1. (0001) trigonal SrMo2O6 surface in P-31m, no. 162, from the bulk band edges: ML-r2SCAN ionization potential 2.84 eV